Approximate values from a learned model for known or invented materials (not first-principles results).

At the ML-DFT-r2SCAN level, amorphous titanium zirconium oxynitride (Ti0.58Zr0.42O1.854N0.098) (remark: a learned potential made the glass) shows a static dielectric constant of 28.2.